Estimates, from a fitted model

For each compound: ML-estimated volume modulus [GPa]; ML-estimated formation enthalpy [eV/atom]; ML-estimated elastic modulus [GPa]; ML-estimated melting point [K]; ML-estimated indentation hardness [GPa]
Ag<sub>2</sub>S<sub>0.75</sub>Te<sub>0.25</sub>: 62 -0.12 36.3 1094 0.42
TiFe4P2: 152 -0.65 202 1575 9
LiCaO<sub>2</sub> (C2/m, no. 12): 84 -2.49 126 1661 3.8
ZrZnMo (P6<sub>3</sub>/mmc, no. 194): 146 -0.23 163 1686 6.1
BaYb<sub>4</sub>SeO<sub>10</sub>: 124 -3.05 149 1977 8
EuGa<sub>6</sub>O<sub>10</sub>: 159 -2.44 162 1860 10
CaCe<sub>0.89</sub>Y<sub>0.11</sub>O<sub>2.925</sub> (Pnma, no. 62): 120 -3.58 154 2160 7.1
Zr<sub>3</sub>ZnO (Cmcm, no. 63): 138 -1.35 188 1938 8
scheelite-type EuMoO<sub>4</sub>: 86 -2.75 103 1650 5.9
CeRuZn: 91 -0.44 78 1189 4.4
V<sub>2</sub>W: 225 -0.06 163 2446 5.5
Cd<sub>2</sub>Os<sub>0.4</sub>Te<sub>1.6</sub>O<sub>7</sub>: 88 -1.27 92 1219 5.3
Tl<sub>2</sub>Zn<sub>3</sub>Si<sub>3</sub>O<sub>12</sub>: 111 -2.18 108 1429 6.4
CoMnGa: 127 -0.27 175 1287 4.9
CaSn<sub>2</sub>: 39.3 -0.51 56 1069 1.7
Hg2TeI: 22.7 -0.22 23.7 676 0.42